Machine-learning estimates, not calculations

| crystal | functional | remark | ideal work of separation [J/m2] |
|---|---|---|---|
| hexagonal MoS<sub>2</sub>(0001)/rosiaite-type PbSb<sub>2</sub>O<sub>6</sub>(11-20) interface | ML-r2SCAN+rVV10 | - | 0.29 |
| orthorhombic ZrSi(010)/CsCl-type YbIn(111) interface | ML-r2SCAN+rVV10 | - | 1.99 |
| Al<sub>3</sub>Sc(111) bonded to Ni<sub>2</sub>B(112) | ML-r2SCAN+rVV10 | this method has passed no lab check, and failed one on pairs that react | 3.87 |
| δ-Ni<sub>2</sub>Si(101)/orthorhombic Ir<sub>3</sub>Si<sub>4</sub>(100) interface | ML-r2SCAN+rVV10 | - | 3.56 |
| B2 HoRh(110)/cubic NiAl(110) interface | ML-r2SCAN+rVV10 | - | 2.97 |
| cubic NaF(100)/cubic CeO<sub>2</sub>(111) interface | ML-r2SCAN+rVV10 | - | 0.57 |
| Pm-3m ZrRh3(111) on Fm-3m Li2Te(111) | ML-r2SCAN+rVV10 | this method failed a lab check: work of separation | 1.21 |
| Pm-3m NdHg(110) on I41/amd ZrSiO4(100) | ML-r2SCAN+rVV10 | this method failed a lab check: work of separation | 1.3 |
| rhombohedral Bi(01-12)/tetragonal AgTaF<sub>6</sub>(110) interface | ML-r2SCAN+rVV10 | this method failed a lab check: work of separation | 0.31 |
| tetragonal Zr<sub>9</sub>S<sub>2</sub>(001)/cubic YPo(100) interface | ML-r2SCAN+rVV10 | - | 1.78 |
| Ca(001) bonded to MgF<sub>2</sub>(100) | ML-r2SCAN+rVV10 | this method failed a lab check: a work of adhesion's change between two substrates | 0.51 |
| ε-GaSe(0001)/orthorhombic RbO(011) interface | ML-r2SCAN+rVV10 | - | 0.25 |
| hexagonal Sr(10-10)/hexagonal MoS<sub>2</sub>(0001) interface | ML-r2SCAN+rVV10 | this method failed a lab check: work of separation | 1.18 |
| tetragonal Ta<sub>2</sub>B(001)/orthorhombic PdS<sub>2</sub>(001) interface | ML-r2SCAN+rVV10 | this method failed a lab check: work of separation | 2.84 |
| cubic LaPt<sub>2</sub>(110)/AlB2-type YSi<sub>2</sub>(10-11) interface | ML-r2SCAN+rVV10 | - | 2.76 |
| orthorhombic Y<sub>4</sub>C<sub>5</sub>(100)/orthorhombic V<sub>2</sub>MoO<sub>8</sub>(010) interface | ML-r2SCAN+rVV10 | this method failed a lab check: work of separation | 3.7 |
| Fm-3m Ca(100) on P-43m Cu3TaSe4(100) | ML-r2SCAN+rVV10 | this method failed a lab check: work of separation | 1.7 |
| P-3m1 AgScSe2(10-10) on P-31m CdAs2O6(10-11) | ML-r2SCAN+rVV10 | - | 1.21 |
| hexagonal TiSe(10-10)/tetragonal CaO<sub>2</sub>(001) interface | ML-r2SCAN+rVV10 | this method failed a lab check: work of separation | 0.41 |
| hexagonal MoTe<sub>2</sub>(0001)/orthorhombic AlGaN<sub>2</sub>(010) [wurtzite (10-10)] interface | ML-r2SCAN+rVV10 | - | 0.5 |
| tetragonal NbPd<sub>3</sub>(112)/tetragonal BaCu<sub>2</sub>O<sub>2</sub>(100) interface | ML-r2SCAN+rVV10 | this method failed a lab check: work of separation | 2.29 |
| CsCl-type TbZn(110)/tetragonal Ca<sub>4</sub>As<sub>2</sub>O(001) interface | ML-r2SCAN+rVV10 | this method failed a lab check: work of separation | 1.15 |
| body-centered tetragonal In(101)/CsCl-type TbZn(110) interface | ML-r2SCAN+rVV10 | - | 1.83 |
| L12 Ni<sub>3</sub>Si(100)/tetragonal Sr<sub>4</sub>As<sub>2</sub>O(001) interface | ML-r2SCAN+rVV10 | this method failed a lab check: work of separation | 1.82 |
| P-1 HfZrO4(001) [baddeleyite (001)] on I4/mmm Na2HgO2(001) | ML-r2SCAN+rVV10 | - | 0.74 |
| P-6m2 GaSe(0001) on Cmc21 Rb2Se3(110) | ML-r2SCAN+rVV10 | - | 0.23 |
| P63/mmc PtSn(10-10) on I4/mmm WSi2(101) | ML-r2SCAN+rVV10 | - | 2.28 |
| I4/mmm Sr3Ti2O7(001) on R-3m CuGaO2(01-12) | ML-r2SCAN+rVV10 | - | 0.91 |
| cubic AgCl(100)/chalcopyrite-type CuPN<sub>2</sub>(101) interface | ML-r2SCAN+rVV10 | - | 1.4 |
| Fm-3m PtSn2(111) on R-3m Ba2PCl(01-12) | ML-r2SCAN+rVV10 | this method failed a lab check: work of separation | 0.81 |
| tetragonal Ta<sub>2</sub>Ni(211)/tetragonal InGaSb<sub>2</sub>(100) [zincblende (110)] interface | ML-r2SCAN+rVV10 | this method failed a lab check: work of separation | 2.56 |
| TiSi<sub>2</sub>(001) [Cmcm]/hexagonal Re(10-10) interface | ML-r2SCAN+rVV10 | - | 4.66 |